A fitted model's guesses for known or invented materials.

When InGeNbO6 (P4_2nm) is calculated with ML-r2SCAN+rVV10, the E_f is -2.28 eV/atom.

We ran ML-DFT (r2SCAN) on LaSr2In (P4mm) and found that its E_f is -0.27 eV/atom.